Estimates from a network trained on simulations for real and hypothetical materials:

ML-DFT-r2SCAN predicts that RbHgAlSe3 (P21/c) (at 300 K) has an isotopically pure lattice thermal conductivity of 0.36 W/(m K). ML-r2SCAN+rVV10 gives the nickel(111)/single-layer WSSe (Se side down) contact a unrelaxed work of separation of 1.03 J/m².